Estimates, from a fitted model

Table. ML-estimated shear modulus G [GPa].
Si<sub>2</sub>S | 29
CuC<sub>12</sub> | 100
La<sub>2</sub>SrIn<sub>2</sub>O<sub>7</sub> | 62
CdGeS3 | 18
Ge<sub>0.9975</sub>B<sub>0.0025</sub> | 50
ZnGeO3 | 64
Co<sub>0.2</sub>Pd<sub>0.8</sub>F<sub>2</sub> | 24
Br<sub>0.02</sub>I<sub>0.98</sub>Rb (Fm-3m) | 5.0
Ti<sub>2</sub>Ni<sub>2</sub>Sn | 66
GaCu2Si | 49
V<sub>0.94</sub>Ca<sub>0.06</sub>C<sub>0.98</sub> | 190
Zr<sub>4.6</sub>Pr<sub>0.4</sub>N<sub>6</sub> | 130
V<sub>0.15</sub>Ti<sub>0.85</sub>C<sub>0.87</sub> (Fm-3m) | 190
Nb<sub>5</sub>SiB<sub>2</sub> | 150
Yb<sub>2</sub>C<sub>2</sub>O<sub>7</sub> (C2/m) | 52
SrCu<sub>2</sub>(BiS<sub>3</sub>)<sub>2</sub> | 23
Nb<sub>3.31</sub>Ge<sub>0.69</sub> (Pm-3n) | 75
Mg<sub>2</sub>Sn<sub>0.55</sub>Si<sub>0.44</sub>Bi<sub>0.0028</sub>P<sub>0.0072</sub> | 39
Mn0.9604Mg0.01Ca0.01Ni0.0196CO3 | 48
SiTeBr2 | 5.2
Ni<sub>4</sub>Sb<sub>5.4</sub>Sn<sub>6.6</sub> | 41
KSrF3 | 23
FeCo<sub>2</sub>Cl<sub>7</sub> | 11
Be<sub>2</sub>GeS<sub>4</sub> | 38
P<sub>3</sub>O<sub>8</sub> (Ama2) | 27
Ba<sub>4</sub>SbPO (I4mm) | 21
Tb0.4Sb0.6 | 34
MgCdGe<sub>2</sub>As<sub>4</sub> | 29
Ti<sub>2</sub>S<sub>3</sub> | 51
VTaY2O8 | 61
BaCuI | 10
Er3H2Br11 | 7.9